Estimated by a model fitted to DFT

- F-43m CdS(110) on R-3m CuFeO2(01-12): estimated r2SCAN+rVV10 work of interfacial separation 0.61 J m-2
- ZrGe(110)/BaO2(001) interface: estimated r2SCAN+rVV10 (remark: this method failed a lab check: work of separation) work of interfacial separation 1.08 J m-2
- InGaSb2(100) [zincblende (110)]/Ge(110) interface: estimated r2SCAN+rVV10 work of interfacial separation 1.29 J m-2
- P63/mcm Zr5Si3(10-10) on P63/mcm Zr5Al3C(10-10): estimated r2SCAN+rVV10 work of interfacial separation 4.11 J m-2